Machine-learning estimates, not calculations

Pm-3m RbAu(110) on R-3m Ba3Nb2O8(01-12) was studied in ML-estimated r2SCAN+rVV10, where its work of separation per unit area equals 0.71 J/m².